Estimates, from a fitted model

Columns: ML-estimated highest phonon frequency [cm⁻¹]; ML-estimated melting point [K]; ML-estimated Debye temperature [kelvins]; ML-estimated thermal conductivity [W/(m K)]
Er2MgS6Sn: 361 1500 290 1.32
Ni2PtO4: 659 1700 420 8.4
BiP3PdO11: 1205 1100 350 2.94
CNF: 2383 190 190 4.28
Rb2NaBBr6: 537 650 130 0.425
RbTa(SiS3)3: 640 1200 230 1.02
CoPSe3: 496 1000 200 5.2
Sr2RhNbO6: 821 2300 450 3.27
La1.94Ba0.06NiO4: 698 2200 390 2.66
Mg2As1.77P0.23O7: 1085 1400 540 4.16
Al0.35Ga0.65CuO2: 768 1700 520 5.2
Y4Ge3Se12: 296 1300 230 1.25
Tb0.9Pr0.1B5.9: 1283 2800 650 46.6
BaAl0.95Ga0.05GeH: 1229 1100 310 2.89
SrGeGaH: 1143 980 330 4.12
Ca0.87Fe0.13O: 497 2100 590 4.27